ML-r2SCAN+rVV10 gives Sn3BiH4O8 (P21/c) a K0 of 32.0 GPa. ML-r2SCAN predicts that CaAc2Te4 (I-42d) has a predicted band-gap energy of 1.90 eV.